Estimates, from a fitted model

For each compound: ML-estimated enthalpy of formation from the elements [eV/atom]; ML-estimated volume per atom [Å³ per atom]; ML-estimated Debye temperature θ_D [K]
Ca2NBr -1.65 20 370
TiEu2GeSe6 -1.40 25 206
AsSn2 -0.10 25 220
silver tin chloride Ag2SnCl6 -0.94 25 148
FeSeO4 -1.18 13.1 369
NaPO2 -2.23 13.8 392
MoH6Br2O5 -1.09 13.3 233
B2Te3 (space group P21/c) 0.08 26 177
Ni4PrSn intermetallic -0.42 15.3 295
ZrRb2F4Br2 -3.07 24 193
magnesium chloride MgCl3 -1.75 23 252
Tl3AsSe4 -0.26 29 112
barium gallium nitride Ba3GaN3 -0.73 23 244
europium(III) bromide -2.03 30 149
CoRb4 intermetallic 0.17 65 73.4
PrSI -2.13 32 186